Properties predicted by machine learning for real and hypothetical materials (not calculations)

- PbAl4Ba3Rb4O13 [Fd-3m]: ML-r2SCAN meta-GGA shear modulus μ 42.1 GPa
- Na3CaSi8 [P-3m1], (0001) surface: an ML model of the study of adsorption in HSE06 (starting from r2SCAN's structures) DFT-HSE06 adsorption energy of atomic hydrogen -0.09 eV
- Ni3CuFe2ZrHf [F-43m]: ML-r2SCAN meta-GGA bulk modulus K 164 GPa
- Al4SrSb2O12 [I4/m]: ML-r2SCAN meta-GGA shear modulus μ 72 GPa
- VB2 on a ZnO(000-1) substrate: ML-r2SCAN with HSE06 band edges (remark: this method failed a lab check) Schottky barrier to the conduction band -0.06 eV
- SnNb2O6 [R3m]: ML-HSE06 hybrid DFT electronic dielectric constant 5.21
- a-GaGeSiTeSe (atomic ratio Ga:Ge:Si:Te:Se = 15:7:17:56:5): an ML model of a learned potential mass density (ρ) 4.63 g/cm3
- Li4K2S3 [C2/m]: ML-r2SCAN meta-GGA m_e* 0.48 m_e
- Ca2V2O7 (calcium pyrovanadate) [P31m]: ML-r2SCAN meta-GGA electronic dielectric constant 3.79
- Sc5C2Br9 [P-1]: ML-r2SCAN meta-GGA bulk modulus K 20.2 GPa
- NdGaO3(110) [Pnma]/Bi(0001) [R-3m] interface: ML-r2SCAN+rVV10 (remark: this method failed a lab check) work of separation 0.49 J m-2
- AlRh3Y2 (11-20) surface [R-3m]: ML-r2SCAN+rVV10 WF 3.85 eV